Formula	Space group	Method	Energy separation to the next conduction band [eV]
orthorhombic rubidium thallium silver bromide (RbTl₂AgBr₄)	Cmcm	ML-r2SCAN+rVV10	0.18
trigonal Hg₃SnO₂F₆	P3̄m1	ML-r2SCAN+rVV10	2.82
orthorhombic rubidium mercury selenide (Rb₆HgSe₄)	P2₁2₁2₁	ML-r2SCAN+rVV10	0.63
monoclinic rubidium cadmium palladium chloride (Rb₂Cd₂PdCl₈)	C2/m	ML-r2SCAN+rVV10	1.80
tetragonal Ge₂Te₅	I4/m	ML-r2SCAN+rVV10	0.45
triclinic C₄F₉CaCl₂N₃O₁₁	P1̄	ML-r2SCAN+rVV10	0.02
tetragonal cesium rubidium lutetium phosphide (Cs₂RbLuP₂)	I4/mmm	ML-r2SCAN+rVV10	0.45
orthorhombic K₃NaTh₄Te₁₂Au₄	Cmcm	ML-r2SCAN+rVV10	0.02
triclinic C₁₅H₁₆INORu	P1̄	ML-r2SCAN+rVV10	0.04
monoclinic PtPTe	P2₁/c	ML-r²SCAN	0.07
tetragonal Sr₂Ag₅SnBiO₈	P4	ML-r²SCAN	0.71
monoclinic CeNClF₅	P2₁/m	ML-r2SCAN+rVV10	0.02
orthorhombic Sn₂Bi₅As₃Se₁₄	Pnma	ML-r2SCAN+rVV10	0.00
triclinic Ba₄NaCeTh₂As₇	P1	ML-r2SCAN+rVV10	0.03
monoclinic strontium bismuth aluminum oxide (Sr₃BiAlO₆)	P2₁/c	ML-r²SCAN	0.03
monoclinic C₆H₄Cl₂N₂NiO	P2/c	ML-r2SCAN+rVV10	0.02
tetragonal rubidium potassium cadmium bromide (RbK₂CdBr₅)	I4/mcm	ML-r2SCAN+rVV10	1.00
monoclinic silver gallium sulfide (Ag₃GaS₃)	P2₁/c	ML-r²SCAN	0.83
triclinic C₆H₁₀BrO₅P	P1̄	ML-r2SCAN+rVV10	0.07
Rb3LiTh2Se6	C2/m	ML-r2SCAN+rVV10	0.19
triclinic C₇H₁₂N₂O₂	P1̄	ML-r2SCAN+rVV10	0.08
orthorhombic strontium thallium antimonide (Sr₁₁TlSb₉)	Iba2	ML-r2SCAN+rVV10	0.00
YPSbN6	Pc	ML-r²SCAN	0.18
Rb2LaBiS4	P2/m	ML-r2SCAN+rVV10	0.65